Estimates for ideal, clean interfaces

Task: estimate the ML-predicted r²SCAN+rVV10 result for Bi2In4S9(100) grown on LiF(100).
Answer: work of separation 0.17 J/m2